{"formula": "(10-12) trigonal Bi3Ti2Y surface", "sg": "P-3m1", "xc": "ML-r2SCAN", "work function [eV]": 3.98}
{"formula": "monoclinic Sr3O4", "sg": "C2/c", "xc": "ML-r2SCAN+rVV10", "energy of formation [eV/atom]": -2.64}
{"formula": "crystalline MoTaN2 on amorphous Al2O3 with 7 O/nm² between them", "xc": "ML-r2SCAN", "remark": "a learned potential made the glass", "unrelaxed work of separation [J/m²]": 3.49}
{"formula": "GeSe monolayer in contact with RhTe2", "xc": "ML-r2SCAN+rVV10", "unrelaxed work of separation [J/m²]": 0.40}
{"formula": "C15 HfMo2(111)/cubic InP(110) interface", "xc": "ML-r2SCAN+rVV10", "remark": "this method failed a lab check", "work of separation [J/m²]": 3.29}
{"formula": "tetragonal Zr3GeO8", "sg": "I-42m", "case": "Zr-site Nb, at the allowed chemical potentials that minimize its formation energy", "xc": "ML-r2SCAN with HSE06 band edges", "remark": "further charges may be stable", "formation energy with Fermi level in mid gap [eV]": 0.39}
{"formula": "rhombohedral zinc metastannate", "sg": "R-3", "case": "300 K", "xc": "ML-r2SCAN", "isotopically pure lattice thermal conductivity [W/(m K)]": 7.0}
{"formula": "Mg5Sn7Te9S4", "sg": "R3c", "case": "Sb on Sn's site", "xc": "an ML model of the study of a defect (r2SCAN, against HSE06's band edges, with one trapped carrier's self-interaction removed)", "remark": "further charges may be stable", "defect's formation energy in mid-gap, under the growth that favours it [eV]": 0.28}